Formula	Symmetry	Theory	Formation energy [eV/atom]
FeBa15Te16	R3m	ML-r2SCAN+rVV10	-1.89
VCrRh6	P-6m2	ML-r2SCAN	-0.27
Mg5Sn3P6Te2	I-43m	ML-r2SCAN+rVV10	-0.51
ordered Mg0.9375Zn0.0625Nb2O6	C2	ML-r2SCAN	-2.97